Estimates from a network trained on simulations for materials that may not exist.

ML-DFT (r2SCAN) run on Ni9ZnSi2 (P4/mmm) finished: relative change in magnetic moment per unit volumetric strain, (dM/M)/(dV/V) = 1.2
ML-DFT (r2SCAN) run on YPdCuGa2 (I-4m2, no. 119) finished: relative change in magnetic moment per unit volumetric strain, (dM/M)/(dV/V) = 0.7
ML-DFT (r2SCAN) run on La6CuAg2 (Amm2, no. 38) finished: relative change in magnetic moment per unit volumetric strain, (dM/M)/(dV/V) = 3.1
ML-DFT (r2SCAN) run on Fe5Rh2Pd (I4/mmm) finished: relative change in magnetic moment per unit volumetric strain, (dM/M)/(dV/V) = 0.4
ML-DFT (r2SCAN) run on Mn4CrAs2Rh3C3 (P-62m, no. 189) finished: relative change in magnetic moment per unit volumetric strain, (dM/M)/(dV/V) = 1.0
ML-r2SCAN+rVV10 run on C12H8CuF4O2 (P2_1/c, no. 14) finished: relative change in magnetic moment per unit volumetric strain, (dM/M)/(dV/V) = 0.0
ML-DFT (r2SCAN) run on CaLaCuAlO5 (Pbcm, no. 57) finished: relative change in magnetic moment per unit volumetric strain, (dM/M)/(dV/V) = 0.2
ML-r2SCAN+U run on K4YMn3O12 (R-3m, no. 166) finished: relative change in magnetic moment per unit volumetric strain, (dM/M)/(dV/V) = 0.2
ML-DFT (r2SCAN) run on PrMn2Co4Ge3Pb4 (P4/mmm, no. 123) (remark: 4f moments left out) finished: relative change in magnetic moment per unit volumetric strain, (dM/M)/(dV/V) = 0.8
ML-DFT (r2SCAN) run on ScNiIn5 (P4/mmm, no. 123) finished: relative change in magnetic moment per unit volumetric strain, (dM/M)/(dV/V) = 2.9
ML-r2SCAN+U run on NaMoO(S2O7) (P2_12_12_1, no. 19) finished: relative change in magnetic moment per unit volumetric strain, (dM/M)/(dV/V) = 0.0
ML-DFT (r2SCAN) run on Sr3CaY8Zn45Cu15 (P6/mmm) finished: relative change in magnetic moment per unit volumetric strain, (dM/M)/(dV/V) = 0.3
ML-DFT (r2SCAN) run on Mg4Ni6SnPt (C2/m, no. 12) finished: relative change in magnetic moment per unit volumetric strain, (dM/M)/(dV/V) = 5.4
ML-DFT (r2SCAN) run on MnB2Se3S (P1, no. 1) finished: relative change in magnetic moment per unit volumetric strain, (dM/M)/(dV/V) = 0.2
ML-DFT (r2SCAN) run on VGeAl2 (P4/mmm, no. 123) finished: relative change in magnetic moment per unit volumetric strain, (dM/M)/(dV/V) = 2.8
ML-DFT (r2SCAN) run on CeNi2Si3 (I4/mmm, no. 139) finished: relative change in magnetic moment per unit volumetric strain, (dM/M)/(dV/V) = 3.2